Output of a DFT surrogate (not simulated directly):

orthorhombic Rb2 Te3 (Cmc21, No. 36), (110) facet
functional: ML-r2SCAN+rVV10
E_vac − E_VBM: 4.12 eV

TlGaSe3 (P61), (11-20) surface
functional: ML-r2SCAN
E_vac − E_VBM: 5.62 eV

LiBiPd2O4 (P4/nmm), (001) surface
functional: ML-r2SCAN
E_vac − E_VBM: 3.56 eV

orthorhombic As3 In5 Li2 Te4 (Cmc21, No. 36), (110) facet
functional: ML-r2SCAN+rVV10
E_vac − E_VBM: 5.36 eV